Q: What does ML-r2SCAN+rVV10 give for face-centered cubic Al (110) deposited on triclinic CaGe₂O₅ (100) (remark: this method failed a lab check)?
A: The work of separation is 1.85 J/m².

Task: estimate the ML-r2SCAN+rVV10 result for cubic Ir (111) deposited on monoclinic NbSe₃ (10-1) (remark: this method failed a lab check).
Answer: work of separation 1.46 J/m²

Task: estimate the ML-r2SCAN+rVV10 result for tetragonal InGaSb₂ (001) [zincblende (100)] deposited on tetragonal MnF₂ (110) (remark: this method failed a lab check).
Answer: work of separation 0.51 J/m²

Task: estimate the ML-r2SCAN+rVV10 result for cubic Rb₂TeCl₆ (100) deposited on hexagonal CuScO₂ (11-20) (remark: this method failed a lab check).
Answer: work of separation 0.44 J/m²

Task: estimate the ML-r2SCAN+rVV10 result for hexagonal TiSe (10-10) deposited on cubic KZnF₃ (100), lattice match 3 (remark: this method failed a lab check).
Answer: work of separation 0.66 J/m²

Q: What does ML-r2SCAN+rVV10 give for C2/c Y2GeO5(10-1) on P-6m2 TaN(10-10) (remark: this method failed a lab check)?
A: The work of separation is 1.08 J/m².

Q: What does ML-r2SCAN+rVV10 give for cubic Si (111) deposited on hexagonal ZrB₂ (10-11) (remark: this method failed a lab check)?
A: The work of separation is 3.05 J/m².

Task: estimate the ML-r2SCAN+rVV10 result for Pm-3n Nb3Sn(100) on P42/mnm TiO2(100) (remark: this method failed a lab check).
Answer: work of separation 2.10 J/m²

Task: estimate the ML-r2SCAN+rVV10 result for cubic YZn (110) deposited on cubic KMgF₃ (100) (remark: this method failed a lab check).
Answer: work of separation 0.78 J/m²

Task: estimate the ML-r2SCAN+rVV10 result for Pnma LaYO3(100) on R-3m CuAlO2(01-12) (remark: this method failed a lab check).
Answer: work of separation 1.26 J/m²

Q: What does ML-r2SCAN+rVV10 give for body-centered cubic K (110) deposited on face-centered cubic Ac (100) (remark: this method failed a lab check)?
A: The work of separation is 0.50 J/m².

Task: estimate the ML-r2SCAN+rVV10 result for bct In (101) deposited on orthorhombic GdAlO₃ (100) (remark: this method failed a lab check).
Answer: work of separation 0.73 J/m²

Task: estimate the ML-r2SCAN+rVV10 result for B2 PrCd (100) deposited on LaNbO₄ (001) (P2₁/c), lattice match 2 (remark: this method failed a lab check).
Answer: work of separation 1.90 J/m²

Q: What does ML-r2SCAN+rVV10 give for B2 PrCd (100) deposited on chalcopyrite-type ZnSnSb₂ (100) (remark: this method failed a lab check)?
A: The work of separation is 2.22 J/m².

Q: What does ML-r2SCAN+rVV10 give for tetragonal Pd₄Se (001) deposited on cubic GaN (110) (remark: this method failed a lab check)?
A: The work of separation is 2.33 J/m².

Q: What does ML-r2SCAN+rVV10 give for P-62m Pd2Si(10-10) on Fm-3m GeTe(100) (remark: this method failed a lab check)?
A: The work of separation is 1.49 J/m².